{"compound": "PrCd(110) (Pm-3m)/SiC2N4(100) (Pn-3m)", "method": "ML-r²SCAN+rVV10 with HSE06 band edges", "remark": "this method failed a lab check; 4f levels left out", "Schottky barrier Φn [eV]": 2.29}